Estimates, from a fitted model

For each compound: ML-estimated band gap [electron volts]; ML-estimated average volume per atom [Å³/atom]; ML-estimated compression modulus [GPa]; ML-estimated formation enthalpy [eV/atom]; ML-estimated Debye temperature [K]
Al0.64In0.13Ga0.23N0.95O0.05: 4.09 11.2 190 -1.3 700
BeSe0.85S0.15: 3.87 16.6 90 -1.0 466
RbZn2BI2O3: 5.34 25 25 -1.8 184
RbPSe2: 1.99 31 15 -0.68 146
LuSc3B4O12: 6.20 10.6 170 -3.4 596
Ba3Cu3Gd4O12: 1.92 14.4 120 -2.8 376
AgGaO0.06S1.94: 2.67 21 66 -0.65 251
Sn0.3Zr0.7O2: 4.81 11.7 190 -3.2 572
Ta1.6Nb0.4PdS6: 0.82 19.3 49 -0.9 241
Bi1.33Sb0.67Te1.7Se1.3: 0.21 31 43 -0.20 171
Er2Hf2O7 (Fm-3m): 5.02 12.9 180 -3.9 456
RbZn2BCl2S3 (R32): 4.98 26 19 -1.3 203
SrPdS3: 1.32 22 49 -1.1 254
K2Hg3(SiS4)2: 2.87 25 25 -0.79 183
RbSbClF3: 4.87 22 16 -2.4 175
Zn0.7Ba0.3La2O4: 4.63 15.3 120 -3.3 372
Be3As2 (P4_2/nmc): 1.40 14.4 80 -0.28 506
BeP2Si (I-42d): 2.05 16.5 100 -0.50 656
BaNa2SiS4: 4.24 24 35 -1.6 269
RbCuBr3 (I4/mmm): 1.66 29 15 -1.1 137
AgMg0.2Co0.8O2.058: 1.15 11.2 150 -1.0 338
Eu2MnPdWO9: 1.84 12.3 140 -2.5 371
Cd0.78Zn0.22Te: 1.61 32 42 -0.52 171
KHgRh2F9: 2.75 14.1 51 -2.0 248